Wherever a method is named below, the value is a machine-learned estimate of what it would give, not a calculation or measurement. Some random noise has been added.

Within the ML-predicted r2SCAN+rVV10 approximation, the relaxed film-substrate work of separation for a layer of tantalum (110) on a substrate of δ-MoN-type molybdenum mononitride (10-10) with 3.1 atoms of H per square nanometre sandwiched between them (remark: this method has passed no lab check, and failed one on pairs that react) takes the value 4.03 J/m2.
ML-predicted r2SCAN+rVV10 puts the relaxed work of separation (cost per unit area of detaching the film, with the impurity on the more favourable face) for antifluorite-type lithium oxide (110) coated with nickel monoaluminide (110), with Mg impurities at 2.3e14 cm⁻² at the boundary (remark: this method failed a lab check: a work of adhesion's change between two substrates) at about 1.1 J/m2.
When tantalum (110) in contact with N-terminated ε-Fe2N-type ditantalum nitride (-12-11) across an interface containing an amount of S equivalent to 1/4 ML (remark: this method has passed no lab check, and failed one on pairs that react) is treated with ML-predicted r2SCAN+rVV10, the work of separation is 3.11 J/m2.
The ML-predicted r2SCAN+rVV10 relaxed separation work (lower of the values for leaving the impurity on the film or on the substrate) for barium (110) in contact with rock salt-type vanadium carbide (110) across an interface containing F at a coverage of 1.50 ML (remark: this method has passed no lab check, and failed one on pairs that react) is about 2.0 J/m2.
Applied to titanium nitride (001) in contact with Fe2P-type palladium silicide (11-21) across an interface containing 8.5e14 atoms/cm² of Zr (remark: this method has passed no lab check, and failed one on pairs that react), ML-predicted r2SCAN+rVV10 gives the relaxed film-substrate work of separation as about 3.2 J/m2.
The ML-predicted r²SCAN relaxed interfacial work of separation for chromium (110)/Ti-terminated Mn5Si3-type pentatitanium trisilicide (0001) with 11.8 atoms/nm² of S between film and substrate (remark: not checked against measurements) is about 2.3 J/m2.
